{"formula": "LaHfInFe2", "sg": "P3221", "xc": "ML-r2SCAN meta-GGA", "absorption of a small sphere in water (400 to 700 nm) [μm²/μm³]": 15}
{"formula": "trigonal CaMn2As2", "sg": "P-3m1", "case": "T/K = 300", "xc": "ML-r²SCAN+rVV10", "frequency below which heat is carried (50%) [cm-1]": 67}
{"formula": "tetragonal NiAs9Sn2", "sg": "P4/mmm", "xc": "ML-r2SCAN meta-GGA", "absorption of a small sphere in water (700 to 1350 nm) [μm²/μm³]": 3.3}
{"formula": "tetragonal LaYRh4", "sg": "I-4m2", "xc": "ML-r2SCAN meta-GGA", "bulk over shear modulus": 3.2}